Machine-learning estimates, not calculations

compound	system	theory	binding energy for E_F pinned at the host's own trapped hole's level [eV]
monoclinic HfO2	complex of Lu substituting for Hf and a Mg_Hf substitution	surrogate HSE06	0.64